Approximate values from a learned model for known or invented materials.

ML-r2SCAN with hybrid band edges run on 1L WS₂–a-Ta₀.₇B₀.₃O₂.₂ interface (remark: a learned potential made the glass; this method failed a lab check) finished: electron barrier from WS₂ into Ta₀.₇B₀.₃O₂.₂ = 0.7 eV
ML-HSE06 run on Sr₃Ce₃Y₂H₂Cl₂₂ (P1̄, No. 2) finished: estimated band gap = 2.7 eV
ML-r2SCAN run on Ho₆InSb₂As₂Rh₄ (P2₁/c, No. 14), (001) surface plane finished: energy of sulfur adsorption with the regularized-restored SCAN (r²SCAN) functional = -2.4 eV
ML-r2SCAN+rVV10 with HSE06 band edges run on Rh(111)–1L TiS₃ interface (remark: this method failed a lab check) finished: Schottky barrier to the conduction band = 0.2 eV
ML-HSE06 run on HgZn13Ga2Al2S16Br8 (P-4) finished: estimated band gap = 3.1 eV
ML-r2SCAN run on NaBaAlH₆ (Pnma, No. 62) finished: high-frequency dielectric constant ε∞ = 3.7
ML-r2SCAN+rVV10 with HSE06 band edges run on monolayer ZrS3 on Ir(110) (remark: this method failed a lab check) finished: Schottky barrier to the conduction band = 0.3 eV
ML-r2SCAN run on Lu(SeO₃)Cl (Pnma, No. 62) finished: estimated band gap = 5.0 eV
ML-r2SCAN+rVV10 run on C₆F₆ (P2₁/c, No. 14), (001) surface plane finished: surface energy σ = 0.1 J/m²
ML-HSE06 run on Ca₃TeSe₂ (Fdd2, No. 43), (010) surface plane, from the bulk band edges finished: ionization potential (IP) = 5.3 eV
ML-r2SCAN run on Cu2MnMgTe2S2 (Fmm2) finished: estimated band gap = 0.0 eV
ML-r2SCAN+rVV10 run on CuAlSn₂P₄ (Pc, No. 7), (010) surface plane finished: ionization potential (IP) = 5.2 eV
ML-r2SCAN run on Gd8Y4Al17Ge3O45N3 (P1) finished: shear elastic modulus = 114 GPa
ML-HSE06 + SOC run on interface of AlAs₀.₀₆₂₅P₀.₉₃₇₅ with In₀.₃₁₂₅Al₀.₅₆₂₅Ga₀.₁₂₅P, (001) orientation, at the in-plane lattice constant of GaP (remark: this method failed a lab check) finished: hole barrier from AlAs₀.₀₆₂₅P₀.₉₃₇₅ into In₀.₃₁₂₅Al₀.₅₆₂₅Ga₀.₁₂₅P = -0.3 eV
ML-r2SCAN with HSE06 band edges run on Sc₃RuC₄ in contact with 3C-SiC(001) (remark: this method failed a lab check) finished: Schottky barrier to the conduction band = 0.2 eV
ML-r2SCAN with HSE06 band edges run on ZrOs in contact with BP(001) (remark: this method failed a lab check) finished: Schottky barrier to the conduction band = 0.9 eV
ML-r2SCAN run on Sn (I4₁/amd, No. 141), isolated N solute atom finished: solution energy relative to the elemental solute = 2.2 eV
ML-r2SCAN run on Gd₂Er₄Te₃O₆ (I4/mmm, No. 139) (remark: without LO-TO splitting) finished: ω_max(Γ) = 605 cm-1
an ML model of the study of a defect (r2SCAN, against HSE06's band edges) run on Bi₁₂GeO₂₀ (I23, No. 197), vanadium substituting for bismuth (remark: further charges may be stable) finished: defect formation energy at mid-gap under the most favorable growth conditions = 1.4 eV
ML-r2SCAN+rVV10 with HSE06 band edges run on P42/mnm TaO2(100) on Pnma Ca2SiO4(100), fit 2 (remark: this method failed a lab check) finished: Schottky barrier to the conduction band = 2.6 eV
ML-r2SCAN run on amorphous Si78Li17Ca5 oxide (remark: a learned potential made the glass) finished: static relative permittivity = 5.0
an ML model of a learned potential run on a-Ge–La–Sc–O–N (20 at.% Ge, 10 at.% La, 7 at.% Sc, 58 at.% O and 5 at.% N) finished: mass density ρm = 4.7 g/cc
ML-r2SCAN run on VGe₂ in contact with AlGaN₂(0001̄) finished: interfacial energy γ = 2.0 J/m²
ML-r2SCAN run on Sm₂Pd₃Co₅ (Ibam, No. 72) (remark: 4f levels left out) finished: estimated band gap = 0.0 eV
ML-r2SCAN+rVV10 run on AgZnPb₄C₁₆N₁₆ (C2/m, No. 12), (112) surface plane finished: surface energy σ = 0.3 J/m²
ML-r2SCAN+rVV10 run on Ba₂₀Pt₅Au₃Br₁₀Cl₂ (P2/m, No. 10) finished: estimated band gap = 0.0 eV
ML-r2SCAN run on BaPtZr₂Si (I4mm, No. 107) finished: shear elastic modulus = 32 GPa
ML-r2SCAN+rVV10 run on a-Ga–Hf–O (27.3 at.% Ga, 10.6 at.% Hf and 62.1 at.% O) (remark: a learned potential made the glass) finished: energy of formation from the elements = -2.5 eV per atom
ML-r2SCAN run on ZrTa11Ge24 (C222), (010) surface finished: E_vac − EF = 4.3 eV
ML-r2SCAN+rVV10 with HSE06 band edges run on P-31m CaSb2O6(11-20) on C2/c Bi2Se3O10(100), fit 3 finished: hole barrier from CaSb₂O₆ into Bi₂Se₃O₁₀ = -0.6 eV
ML-r2SCAN run on W₆Nb₂O (Fm3̄m, No. 225) (remark: without LO-TO splitting) finished: ω_max(Γ) = 391 cm-1
ML-r2SCAN run on Rh (P6₃/mmc, No. 194), isolated V solute atom finished: solution energy relative to the elemental solute = -1.7 eV